## RhGeON [Im-3m]
ML-hybrid DFT (HSE06) results
estimated energy gap: 0.00 eV

## SrMnZnGa2S6 [P1]
ML-hybrid DFT (HSE06) results
estimated energy gap: 3.49 eV

## SnAlK4O6 [C2]
ML-hybrid DFT (HSE06) results
estimated energy gap: 1.45 eV

## W3Pd3In2La2S4 [R-3m]
ML-hybrid DFT (HSE06) results
estimated energy gap: 0.00 eV

## Mg2LiK3Si2O8 [P2_1/m]
ML-hybrid DFT (HSE06) results
estimated energy gap: 5.89 eV

## Pd18Ag7VS5 [Immm]
ML-hybrid DFT (HSE06) results
estimated energy gap: 0.00 eV

## NiCuGeO4 [Imma]
ML-hybrid DFT (HSE06) results
estimated energy gap: 2.56 eV

## Pd2Zn3TeO10 [P2_1/c]
ML-hybrid DFT (HSE06) results
estimated energy gap: 2.48 eV

## LiK2CsGe2Si2 [Pnma]
ML-hybrid DFT (HSE06) results
estimated energy gap: 1.99 eV

## Si5Hg2S2O16 [P2_1]
ML-hybrid DFT (HSE06) results
estimated energy gap: 4.48 eV

## Ra3MgGe2O9 [P-3m1]
ML-hybrid DFT (HSE06) results
estimated energy gap: 0.00 eV

## Ni11Ag7P3Pt7O40 [Cm]
ML-hybrid DFT (HSE06) results
estimated energy gap: 0.19 eV

## AlLiSeS [I2_12_12_1]
ML-HSE06+D3 results
estimated energy gap: 4.16 eV

## Tl2Ca2O5 [C2/m]
ML-GW (G0W0@HSE06) results
estimated energy gap: 2.35 eV

## La2O2Se [P63/mmc]
ML-hybrid DFT (HSE06) results
estimated energy gap: 3.18 eV

## Fe2MnRbCl8 [C2/m]
ML-hybrid DFT (HSE06) results
estimated energy gap: 0.49 eV